Estimates from a network trained on simulations for possibly hypothetical materials (not first-principles results).

Compound	Symmetry	Case	Functional	Remark	Result
(311)-oriented GaRu2Co surface	Fm-3m	-	ML-r2SCAN	-	surface energy 2.48 J/m2
tungsten disilicide (110)–lead(111) interface	-	-	ML-r2SCAN+rVV10	this method failed a lab check	work of separation 1.51 J/m²
InAsP (P fraction 0.9375)/In0.75Al0.25As0.5P0.5 heterojunction on InAs0.9375P0.0625(001)	-	-	ML-HSE06+SOC	this method failed a lab check	hole barrier from the first layer into the second -0.07 eV
(001)-oriented Bi5Te7 surface	C2/m	-	ML-RPBE	-	adsorption energy of OH by RPBE 0.38 eV
Pd3FeBi2O8	P-1	neutral Pd monovacancy (VPd), Pd-rich conditions	ML-r2SCAN+U	-	formation energy 1.80 eV
rhombohedral Bi4Se3(0001)/cubic scandium oxide (100) stack	-	-	ML-r2SCAN+rVV10	this method failed a lab check	work of separation 0.74 J/m²
RaO (radium oxide)	P2_1/c	-	ML-r2SCAN+U	-	bulk modulus 54 GPa
AgCu9Li2S6	R-3m	-	ML-DD-r2SCANH with spin-orbit coupling	-	predicted band gap 1.91 eV